Cr3NiB6 [Amm2, No. 38], neutral missing boron atom (v(B)), B-rich regime | ML-DFT-r2SCAN | defect formation enthalpy ΔHf 0.72 eV
Mg2(SO4)S [I-42d], neutral O vacancy, O-rich | ML-DFT-r2SCAN | defect formation enthalpy ΔHf 3.72 eV
BeAgSb [I-4c2], neutral Be vacancy, Be-rich | ML-r²SCAN+rVV10 | defect formation enthalpy ΔHf -0.14 eV
RbBaPuO4 [I4mm, No. 107], neutral missing barium atom (v(Ba)), Ba-rich regime | ML-DFT-r2SCAN | defect formation enthalpy ΔHf 7.37 eV
La2YRhO6 [P21/c, No. 14], neutral missing yttrium atom (v(Y)), Y-rich regime | ML-DFT-r2SCAN | defect formation enthalpy ΔHf 8.92 eV
SrPbTi2O6 [Amm2, No. 38], neutral missing oxygen atom (v(O)), O-rich regime | ML-DFT-r2SCAN | defect formation enthalpy ΔHf 5.26 eV
Ba3LaO4 [R-3m, No. 166], neutral missing oxygen atom (v(O)), O-rich regime | ML-DFT-r2SCAN | defect formation enthalpy ΔHf 6.59 eV
CoPd9Cu2 [P4/mmm, No. 123], neutral missing palladium atom (v(Pd)), Pd-rich regime | ML-DFT-r2SCAN | defect formation enthalpy ΔHf 1.18 eV
Sr2CaO3 [P-3m1, No. 164], neutral missing oxygen atom (v(O)), O-rich regime | ML-DFT-r2SCAN | defect formation enthalpy ΔHf 6.92 eV
magnesium sulfate (MgSO4) [R-3c, No. 167], neutral missing oxygen atom (v(O)), O-rich regime | ML-DFT-r2SCAN | defect formation enthalpy ΔHf 3.19 eV
Y2GaIn [Fm-3m, No. 225], neutral missing indium atom (v(In)), In-rich regime | ML-DFT-r2SCAN | defect formation enthalpy ΔHf 1.20 eV
CdAlGeAs3 [P21], neutral Ge vacancy, Ge-rich | ML-r²SCAN+rVV10 | defect formation enthalpy ΔHf 2.24 eV
A-site-ordered perovskite YCu3Co4O12, neutral missing oxygen atom (v(O)), O-rich regime | ML-DFT-r2SCAN | defect formation enthalpy ΔHf 2.55 eV
Zn2ScIrO4 [P-3m1], neutral Ir vacancy, Ir-rich | ML-DFT-r2SCAN | defect formation enthalpy ΔHf -0.43 eV
Ca2Au6In [P-3m1], neutral Ca vacancy, Ca-rich | ML-DFT-r2SCAN | defect formation enthalpy ΔHf 3.12 eV
YAlP2 [R3m], neutral Al vacancy, Al-rich | ML-DFT-r2SCAN | defect formation enthalpy ΔHf 3.81 eV
titanium diselenide (TiSe2) [R-3c, No. 167], neutral missing titanium atom (v(Ti)), Ti-rich regime | ML-DFT-r2SCAN | defect formation enthalpy ΔHf 5.39 eV
NiGa2Se4 [C2, No. 5], neutral missing selenium atom (v(Se)), Se-rich regime | ML-DFT-r2SCAN | defect formation enthalpy ΔHf 2.31 eV
Ba2WTeO8 [P2, No. 3], neutral missing oxygen atom (v(O)), O-rich regime | ML-DFT-r2SCAN | defect formation enthalpy ΔHf 1.78 eV
BaMg3(ZrO3)4 [R32, No. 155], neutral missing barium atom (v(Ba)), Ba-rich regime | ML-DFT-r2SCAN | defect formation enthalpy ΔHf 9.45 eV
NaScBr4 [P2/c, No. 13], neutral missing bromine atom (v(Br)), Br-rich regime | ML-r²SCAN+rVV10 | defect formation enthalpy ΔHf 3.61 eV
CuCrZrS4 [P4122, No. 91], neutral missing sulfur atom (v(S)), S-rich regime | ML-r²SCAN+D4 | defect formation enthalpy ΔHf 3.05 eV
ZnAu2F8 [P21/c, No. 14], neutral missing gold atom (v(Au)), Au-rich regime | ML-DFT-r2SCAN | defect formation enthalpy ΔHf 5.73 eV
CaCu6Sn2 [P4/mmm], neutral Sn vacancy, Sn-rich | ML-DFT-r2SCAN | defect formation enthalpy ΔHf 1.53 eV